Estimates, from a fitted model

Specification: ML-estimated Debye characteristic temperature of Yb3Tm2CdAg3Ge5, 225 K
Actually the ML-estimated Debye temperature θ_D of O0.97S0.03 is 197 kelvins.
Li2Si3N is characterized by a room-temperature ML-estimated Debye temperature of 600 K.
We study AsP3F6, whose ML-estimated Debye temperature is 227 K.
This thesis concerns Tm2Y, which has an ML-estimated Debye temperature of 204 K.
At ambient conditions the ML-estimated Debye temperature of Ba2Os2O7 is 310 kelvins.
We note that YIr2Ge2 (I4/mmm, No. 139) has an ML-estimated Debye temperature of 290 kelvins.